| crystal | space group | system | functional | remark | result |
|---|---|---|---|---|---|
| KLi3Sc2Cu10S10 | P-1 | Cu vacancy | ML-r²SCAN+rVV10 with HSE06 band edges | further charges may be stable | (0/−) level relative to the valence band maximum 0.05 eV |
| junction between Zn₀.₈₇₅Mg₀.₁₂₅S₀.₄₃₇₅Se₀.₃₁₂₅Te₀.₂₅ and MgS₁₋ₓSeₓ (x = 0.4375) grown on GaAs(001) | - | - | ML-HSE06+SOC | this method failed a lab check | ΔEc (MgS₀.₅₆₂₅Se₀.₄₃₇₅ relative to Zn₀.₈₇₅Mg₀.₁₂₅S₀.₄₃₇₅Se₀.₃₁₂₅Te₀.₂₅) 0.35 eV |
| Co₂AlMg₉N₉ | P2₁ | - | ML-r²SCAN | - | effective mass of electrons 8.3 mₑ |
| Al₄Au₃Os₂Co | C2/m | - | ML-r²SCAN | - | electrical resistivity at 300 K 16.9 μΩ cm |